Estimates, from a fitted model

For each compound: ML-estimated band gap [electron-volts]; ML-estimated shear modulus [GPa]; ML-estimated melting temperature T_m [K]; ML-estimated high-frequency dielectric constant; ML-estimated bulk modulus [GPa]
KBiTe1.94Se0.06 0.53 15.7 1014 12.2 27.6
Ba1.98Zn0.02LaAg5Se6 1.59 20.5 1376 7.1 46.9
SbS1.4O0.6NCl6 2.66 5.0 329 3.78 10.0
NaLaAl4Se8 2.97 17.9 1303 5.4 33.1
HgSnN2 (P63mc) 0.74 48.8 1191 8.0 123
Ba3CaPb4O12 1.85 55 1581 5.8 123
lithium tantalum oxide (Li2Ta4O11) 4.31 69 1843 4.54 141
sodium silver zinc sulfide (NaAgZnS2) (P-3m1, no. 164) 2.37 20.4 1104 5.3 44.8
calcium beryllium cadmium arsenide (CaBe1.96Cd0.04As2) 1.37 49.4 1776 9.2 71
Ca10Si16(B2O17)3 7.82 60 1676 2.68 114
C2MnMoO6 2.79 44.2 1218 3.74 101
Ba4B11IO20 5.75 29.7 1332 2.78 53
In2Ga0.02Fe0.98S4 (Fd-3m) 1.46 24.6 1407 6.8 67
Mn2Al4Ge5O18 4.49 38.4 1658 2.64 103
RbAgP2C2 3.03 8.5 646 3.62 16.0
Cs3Sb1.4Bi0.6Cl9 2.81 7.6 888 3.66 14.4